Estimated by a model fitted to DFT

Task: estimate the ML-estimated r²SCAN+rVV10 result for P-3m1 AgScSe2(10-10) on Pnma BaBr2(101).
Answer: ideal work of separation 0.59 J/m²

Task: estimate the ML-estimated r²SCAN+rVV10 result for P63/mmc Ta4AlC3(0001) on I-42d CuInS2(101) (remark: this method failed a lab check: work of separation).
Answer: ideal work of separation 2.68 J/m²